# A fitted model's guesses for real and hypothetical materials

With ML-r2SCAN+rVV10 with HSE06 band edges, we obtain for a neodymium monovacancy (V_Nd) in Nd2Te3 in Fddd (in the growth that favours it most) (remark: further charges may be stable) a formation energy with Fermi level in mid gap of 2.17 eV.
With ML-r2SCAN, we obtain for Pr3VO7 in P-1 an electron effective mass of 12.3 electron masses.
With ML-r2SCAN+rVV10, we obtain for BL RbMoTeO3F3 (remark: this method failed a lab check) a work of separation of 0.438 J/m².
Calculations on the (0001) BaMnS3 surface in P6_3/mmc with ML-r2SCAN yield a surface energy of 0.35 J/m².